Neural-network predictions for possibly hypothetical materials:

When crystalline Nb3Ta on amorphous HfO2 is calculated with ML-r²SCAN (remark: a learned potential made the glass; this method failed a lab check), the effective work function is 3.76 eV.
When CrOs on amorphous HfO2 is calculated with ML-r²SCAN (remark: a learned potential made the glass; this method failed a lab check), the effective work function is 4.15 eV.
We ran ML-r²SCAN on a-Al2O3 with a MoSb overlayer (remark: a learned potential made the glass; this method failed a lab check) and found that its effective work function is 4.58 eV.
We ran ML-r²SCAN on a-Al2O3 with an AuTc overlayer (remark: a learned potential made the glass; this method failed a lab check) and found that its effective work function is 4.70 eV.